Predictions of a model fitted to DFT for real and hypothetical materials (not first-principles results):

1. CaSnO3 in R-3, La on Ca's site: ML-DD-RSH-CAM (remark: further charges may be stable) (+/0) CTL above the VBM 6.2 eV
2. trigonal Cl8 Ga2 In1 Na1 in P3̄: ML-r2SCAN+rVV10 hole mass 5 m₀
3. tetragonal Ag2 Ca1 Si2 (103) surface in I4/mmm: ML-r²SCAN electron work function 4.1 eV
4. amorphous Sc₀.₃₈Hf₀.₃₁Si₀.₂₃W₀.₀₈O₁.₈₉: ML-r2SCAN+rVV10 (remark: a learned potential made the glass) energy of formation ΔEf -3.4 eV/atom
5. amorphous Si70Bi22Ti8 oxide: ML-r2SCAN+rVV10 (remark: a learned potential made the glass) ρ 3.8 g/cm^3
6. amorphous Co₀.₄₉Ca₀.₃₈Hf₀.₀₇Ni₀.₀₆: ML-r²SCAN (remark: a learned potential made the glass) energy of formation ΔEf 0.1 eV/atom
7. CoBr2Cl in R-3, at 300 K: ML-r2SCAN+U+rVV10 lattice thermal conductivity without isotope scattering 6 W/mK
8. monoclinic Cu1 Li2 O4 Ti1 in C2/c: ML-r2SCAN+U shear elastic modulus 73 GPa
9. Pt6GaHf in Fm-3m, (100) surface: ML-r²SCAN γ_surf 2.1 J m-2
10. MnPd6Sn in P4/mmm, (001) surface: ML-r²SCAN γ_surf 1.5 J m-2
11. amorphous SiO₂–HfO₂ dielectric stack incorporating an interlayer of promethium oxide: ML-r²SCAN (remark: a learned potential made the glass; this method failed a lab check; the HfO2 is largely crystalline) ΔVT -0.55 V
12. rhombohedral Br3 Cl5 O1 Sc4 Se3 in R3̄m: ML-DD-RSH-CAM with spin-orbit coupling estimated band gap 2.9 eV